Values estimated by a neural network for materials that may not exist (not first-principles results):

When Zn7CuPtAu3 [#66] is calculated with ML-DFT (r2SCAN), the lowest plasma frequency is 5.9 eV.